Learned estimates of DFT results for known or invented materials (not calculations)

Cu2SbAlS4 (I-4, no. 82) / ML-r2SCAN meta-GGA / estimated direct-gap volume deformation potential aV: 0.68 eV